MgC2 (Cmcm)
functional: ML-r2SCAN meta-GGA
heat of formation: 0.19 eV atom⁻¹

Cs2PuI5Br (I4mm)
functional: ML-r2SCAN+rVV10
heat of formation: -1.54 eV atom⁻¹

MgMn3NiO8 (Pmn2_1)
functional: ML-r2SCAN+U
heat of formation: -1.95 eV atom⁻¹

Cu7RuV8La32 (P1)
functional: ML-r2SCAN+U+rVV10
heat of formation: 0.01 eV atom⁻¹

K3Ga2F9 (P63/mmc)
functional: ML-r2SCAN meta-GGA
heat of formation: -3.06 eV atom⁻¹

Hf3W2Ga12 (R-3m)
functional: ML-r2SCAN meta-GGA
heat of formation: -0.24 eV atom⁻¹

Rb3Sr2Cu2 (R-3m)
functional: ML-rev-vdW-DF2
heat of formation: 0.08 eV atom⁻¹

La5IrAs4 (P2/m)
functional: ML-r2SCAN+rVV10
heat of formation: -1.54 eV atom⁻¹

Ce2AlSbTe4S2 (P1)
functional: ML-r2SCAN meta-GGA
heat of formation: -1.24 eV atom⁻¹

CrMn2SiC (Cmcm)
functional: ML-r2SCAN meta-GGA
heat of formation: -0.15 eV atom⁻¹

YBiSc14Te14 (Cmcm)
functional: ML-r2SCAN+rVV10
heat of formation: -1.33 eV atom⁻¹

Mg4O3S (Pmn21)
functional: ML-r2SCAN+rVV10
heat of formation: -2.58 eV atom⁻¹

Pd3Pt2Cu6 (Pnnm)
functional: ML-r2SCAN meta-GGA
heat of formation: -0.10 eV atom⁻¹

Rh2PAs (I4/mmm)
functional: ML-r2SCAN meta-GGA
heat of formation: -0.41 eV atom⁻¹

NaCl (Cmcm)
functional: ML-HSE06+D3
heat of formation: -2.01 eV atom⁻¹

LiCu3S8 (R-3)
functional: ML-r2SCAN meta-GGA
heat of formation: -0.32 eV atom⁻¹

BiYS3 (Ibca)
functional: ML-HSE06 hybrid DFT
heat of formation: -1.33 eV atom⁻¹

YbCrB24Ag4 (Imm2)
functional: ML-r2SCAN meta-GGA
heat of formation: -0.10 eV atom⁻¹

Li2Sn2Te3 (R-3m)
functional: ML-r2SCAN+rVV10
heat of formation: -0.62 eV atom⁻¹

Na2CaBe2F8 (R-3m)
functional: ML-r2SCAN meta-GGA
heat of formation: -3.55 eV atom⁻¹

Na2SrU2O7 (I4/mmm)
functional: ML-r2SCAN+U
heat of formation: -3.14 eV atom⁻¹

Dy2Co3Ge5 (C2/c)
functional: ML-r2SCAN meta-GGA
heat of formation: -0.52 eV atom⁻¹

μ-Nb7Fe6
functional: ML-r2SCAN+rVV10
heat of formation: -0.02 eV atom⁻¹

La2NiThO6 (C2/m)
functional: ML-r2SCAN+U
heat of formation: -3.38 eV atom⁻¹